Predictions of a model fitted to DFT for real and hypothetical materials (not simulated directly)

When PbSnO3/PbTiO3 on SrZr0.5Sn0.5O3(001) is calculated with an ML model of a dielectric-dependent hybrid with spin–orbit coupling (remark: this method failed a lab check), the conduction band offset (second layer relative to the first layer) is -0.17 eV. We ran ML-r2SCAN+rVV10 on GaTaW2Se6 (C2, monoclinic) (temperature: 300) and found that its isotopically pure average lattice thermal conductivity at 300 K (r2SCAN, BTE) is 3.7 W/m·K. When the InxAl1−xP (x = 0.25)/GaAs1−xPx (x = 0.6875) heterojunction, strained to Al0.1875Ga0.8125P (001) is calculated with ML-HSE06 with spin–orbit coupling (remark: this method failed a lab check), the valence band offset (first layer relative to the second layer) is -0.56 eV. When Ta alloyed with Mg (T = 900 K) is calculated with ML-r2SCAN, the grain-boundary segregation free energy ΔG_seg is -0.62 eV. We ran ML-r2SCAN on MoNi4 deposited on H-terminated diamond(111) and found that its energy per unit interface area is 1.40 J/m^2. When germanium gallium zinc oxide glass (Ga/(Ge+Ga+Zn) = 0.23, Zn/(Ge+Ga+Zn) = 0.12) is calculated with ML-r2SCAN+rVV10 (remark: a learned potential made the glass), the E_form is -1.75 eV per atom. When C on O's site in Li4GeO4 (Cmcm) is calculated with ML-HSE06 (remark: further charges may be stable), the trap level Et − Ev (+/0) is 2.67 eV. When cubic LaTe(100) grown on tetragonal Zr3Te(110) is calculated with ML-r2SCAN+rVV10 (remark: this method failed a lab check), the W_sep is 1.80 J/m^2. We ran ML-r2SCAN+rVV10 on Ag8O3Se16S (I4/m, tetragonal) and found that its rigidity modulus is 12.3 GPa. When bilayer CuS2I is calculated with ML-r2SCAN+rVV10 (remark: this method failed a lab check), the work of separation W_sep is 0.274 J/m^2. We ran ML-r2SCAN+rVV10 with HSE06 band edges on H_i in Ba2GaGeN (P2_1/m, monoclinic) (remark: further charges may be stable) and found that its trap level Et − Ev (+/0) is 0.33 eV. We ran ML-HSE06 with spin–orbit coupling on the In0.4375Ga0.5625As0.625P0.375/Ge heterojunction, strained to GaAs (110) (remark: this method failed a lab check) and found that its valence band offset (first layer relative to the second layer) is -0.58 eV. We ran ML-r2SCAN with HSE06 band edges on Cl on O's site in SrO (Fm-3m) (remark: further charges may be stable) and found that its trap level Et − Ev (+/0) is 4.82 eV. We ran ML-r2SCAN+rVV10 on the Mo(111)/1L-WSi2N4 junction and found that its ideal work of separation (unrelaxed) is 0.47 J/m^2. We ran ML-HSE06 on LiLa2MnO6 (R-3, rhombohedral) and found that its estimated electronic band gap is 0.00 eV. We ran ML-r2SCAN on Ca3AuCu8 (R3m, rhombohedral) and found that its estimated electronic band gap is 0.00 eV.